{"compound": "Na2Li3In10Sb3Te10As2", "space_group": "I-4m2", "system": "at 300 K", "method": "ML-r2SCAN+rVV10", "tunnelling percent of conductivity": 6.1}
{"compound": "(NF3)(CF4)", "space_group": "P21/m", "system": "at 300 K", "method": "ML-r²SCAN", "tunnelling percent of conductivity": 32.4}
{"compound": "CdI2", "space_group": "P-3m1, no. 164", "system": "temperature: 300 K", "method": "ML-r2SCAN+rVV10", "tunnelling percent of conductivity": 9.6}
{"compound": "CaV(PdO3)2", "space_group": "R-3, no. 148", "system": "temperature: 300 K", "method": "ML-r2SCAN+U", "tunnelling percent of conductivity": 5.2}
{"compound": "TiIrSb", "space_group": "F-43m, no. 216", "system": "temperature: 300 K", "method": "ML-r²SCAN", "tunnelling percent of conductivity": 0.0}
{"compound": "K3VO2S2", "space_group": "P21/c", "system": "at 300 K", "method": "ML-r²SCAN", "tunnelling percent of conductivity": 29.2}
{"compound": "FeSn2PdF12", "space_group": "P-1, no. 2", "system": "temperature: 300 K", "method": "ML-r2SCAN+rVV10", "tunnelling percent of conductivity": 17.7}
{"compound": "La4Tl2Zn3O12", "space_group": "C2221, no. 20", "system": "temperature: 300 K", "method": "ML-r2SCAN+rVV10", "tunnelling percent of conductivity": 20.8}